Ca migration by the vacancy mechanism in CaSn4Te5 (Immm) (charge: 2, path: the easiest) was studied in ML-r2SCAN+rVV10 on a learned potential's paths, where its diffusion barrier equals 1.34 eV.
Within ML-HSE06 on a learned potential's paths, sulfur vacancy migration in orthorhombic NaCrSeS (Pna2$_1$, #33) (ion charge: -2, path: the easiest) is found to have a diffusion barrier of 1.16 eV.